At the ML-r²SCAN+rVV10 with HSE06 band edges level, the Al3Sc(111)–Zr-terminated SrZrO3(101) interface shows an electron barrier of 1.44 eV. At the ML-r²SCAN level, amorphous Si60Al36B4 oxynitride with 39% N (remark: a learned potential made the glass) shows a static dielectric constant of 7.13. According to ML-r²SCAN+rVV10, amorphous Bi11S46Sb43 (remark: a learned potential made the glass) has a Young's modulus of 23.3 GPa. At the ML-r²SCAN level, Zn3AsCl3 (space group Pmm2, no. 25) shows an electronic permittivity by r2SCAN of 4.27. According to ML-r²SCAN+rVV10, SnP (tin phosphide) (space group R3m, no. 160) (remark: without LO-TO splitting) has a top optical phonon of 321 cm-1. At the ML-r²SCAN+rVV10 level, Pb0.68In0.17Si0.15 glass (remark: a learned potential made the glass) shows a formation energy of 0.05 eV/atom. At the ML-r²SCAN level, the (100) face of TlPb2Br5 (thallium lead bromide) (space group I4/mcm, no. 140) shows an ionization energy of 6.65 eV. At the ML-r²SCAN+rVV10 level, Gd2BiO2(101) [I4/mmm] covered by LiCl(100) [Fm-3m] (remark: this method failed a lab check) shows a work of separation of 0.64 J/m².